crystal & space group & theory & static dielectric constant ε$_0$ \\
\hline
half-Heusler LiInSi & - & ML-r²SCAN & 21.3 \\
Al5O6(LaO3) & Cmc21 & ML-B3LYP & 10.0 \\
PdO2 & P3221 & ML-r²SCAN & 14.5 \\
Al$_3$As$_9$P$_2$SeS$_{18}$ & Cmc2$_1$, #36 & ML-r²SCAN and r²SCAN+rVV10 & 8.9 \\
Ti$_4$V$_4$Co$_2$SiO$_{21}$ & P-1, #2 & ML-r²SCAN+U, with HSE06's ε∞ & 23.6 \\
monoclinic AsSe$_{3}$Tl & Pm, #6 & ML-r²SCAN and r²SCAN+rVV10 & 20.9 \\
SnZr2O6 & C2/c & ML-r²SCAN & 19.6 \\
LaSc$_2$Mn$_3$Fe$_2$O$_{12}$ & Pc, #7 & ML-r²SCAN+U and HSE06 & 25.3 \\
Cs$_4$SrGe$_4$F$_{18}$ & C2/c, #15 & ML-r²SCAN & 8.2 \\
KAgCr2O7 & Pnma & ML-r²SCAN & 8.2 \\
Rb2UO2I4 & P21/c & ML-r²SCAN and r²SCAN+rVV10 & 6.7 \\
Na2Sr4Sn2Se7S & P2 & ML-r²SCAN and r²SCAN+rVV10 & 12.2 \\
ordered SrSe$_{0.25}$S$_{0.75}$ & C2/m, #12 & ML-r²SCAN and r²SCAN+rVV10 & 10.4 \\
ordered Hf$_{0.25}$Ti$_{0.75}$O$_2$ & P-1, #2 & ML-r²SCAN & 35.0 \\
CrIn2NiTe2O12 & P42nm & ML-r²SCAN and HSE06 & 12.7 \\
CoSnAsGe & I2$_1$2$_1$2$_1$, #24 & ML-r²SCANh & 28.5 \\
Ba$_3$Tm$_4$O$_9$ & R3, #146 & ML-r²SCAN & 27.7 \\
La$_2$HfO$_5$ & I4/m, #87 & ML-r²SCAN and PBEsol+U & 16.7 \\
Ca$_2$ZrO$_4$ & C2/m, #12 & ML-r²SCAN & 18.7 \\
Mg$_2$HgCdS$_4$ & P312, #149 & ML-r²SCAN & 9.3 \\
C$_{21}$H$_{15}$NS & P-1, #2 & ML-r²SCANh & 3.90 \\
Nd$_2$MgTi$_3$Zn$_3$I$_2$O$_{12}$ & Pbcn, #60 & ML-r²SCAN & 19.5 \\
CrF$_2$ & P2$_1$/c, #14 & ML-r²SCAN+U & 5.49 \\
Cs$_2$Rb$_3$ReO$_6$ & C2/m, #12 & ML-r²SCAN & 15.2 \\